# Predictions of a model fitted to DFT for possibly hypothetical materials

Calculations on ZrTiFeCo (No. 216) with ML-r²SCAN yield an estimated band gap of 0.00 eV. Calculations on Cu4ZnO3 (P2/m) with ML-r²SCAN yield a formation energy of -0.72 eV per atom. Calculations on NaTlTcBr6 (P-31c) with ML-HSE06 yield an estimated band gap of 2.15 eV. Calculations on MoO(N2O7) (No. 62) with ML-r²SCAN yield an electron effective mass m* of 5.8 m₀. Calculations on the point defect Be_B in BAs (No. 216) with ML-r²SCAN with HSE06 band edges (remark: further charges may be stable) yield a charge-state transition level (0/1+) referenced to the VBM of 0.01 eV. With an ML model of a learned potential, we obtain for amorphous Si82Mg16Sr2 oxynitride with 8% N a mass density ρm of 2.43 g cm⁻³. Calculations on Mg3ZrS4 (No. 194) (temperature: 300 K) with ML-r²SCAN yield a monoisotopic lattice thermal conductivity of 8.3 W/m·K. With ML-HSE06, we obtain for glassy La0.57Si0.35Al0.08OxNy (N/(N+O) = 0.21) (remark: a learned potential made the glass) an estimated electronic band gap taking tail states into account of 4.24 eV. Calculations on Sc2TiVZn (No. 107) with ML-PBEsol yield a bulk elastic modulus of 88 GPa. With ML-r²SCAN+rVV10, we obtain for I4/mmm ZrH2(112) on P6322 CaTa4O11(11-20) (remark: this method failed a lab check) a work of separation W_sep of 1.86 J/m^2. Calculations on glassy Ag3Se66Te31 with ML-r²SCAN+rVV10 (remark: a learned potential made the glass) yield an E_form of 0.11 eV per atom. Calculations on a Si/In0.5Al0.3125Ga0.1875P heterostructure, (001) orientation, at the in-plane lattice constant of GaAs with ML-HSE06 with spin–orbit coupling (remark: this method failed a lab check) yield an electron barrier from Si into In0.5Al0.3125Ga0.1875P of 0.75 eV. With ML-r²SCAN, we obtain for a Nb contact to InGaP2(110) an interface energy per unit area of -0.58 J/m^2. With ML-r²SCAN+rVV10 with HSE06 band edges, we obtain for P42/mnm MoO2(100) on Cmc21 Rb2S3(110) (remark: this method failed a lab check) an Ec − EF at the interface of 1.90 eV. With ML-r²SCAN, we obtain for a crystalline TaTc/a-Al2O3 gate stack (remark: a learned potential made the glass) an ideal work of separation with unrelaxed surfaces of 2.78 J/m^2. With an ML model of the study of adsorption in HSE06 (starting from r²SCAN's structures), we obtain for the (210) surface of PdSbAs (No. 198) an Ead of O using HSE06 of 1.09 eV. Calculations on Ti8RuCu2Te (C2/m) with ML-HSE06+D3 yield an estimated band gap of 0.00 eV. Calculations on Cs12La2Hf3Te15 (No. 38) with ML-r²SCAN+rVV10 yield an electron effective mass m* of 1.46 m₀. Calculations on K3Ag3Te2WSe3 (No. 129) with ML-r²SCAN+rVV10 yield an electron effective mass m* of 1.36 m₀. Calculations on Sc and Sn on each other's sites in ScAg7SnPd7 (Fm-3m) (charge: 0) with ML-r²SCAN yield a site-exchange energy for two neighboring atoms of 0.05 eV. With ML-r²SCAN, we obtain for Sn/Ir site exchange in CeIr3Sn2 (No. 183) (charge: 0) a site-exchange energy for two neighboring atoms of 2.00 eV. Calculations on CaFe4Sn3Pt5Rh2 (P4/mmm) with ML-PBEsol with spin–orbit coupling yield a bulk resistivity at room temperature of 41.3 μΩ cm. Calculations on Ca2V4Cu2P8O33 (No. 5) with ML-r²SCAN+U and HSE06 yield a static relative permittivity of 12.9. With ML-r²SCAN+D3, we obtain for glassy As35Se14Te51 (remark: a learned potential made the glass) an E_form of 0.09 eV per atom.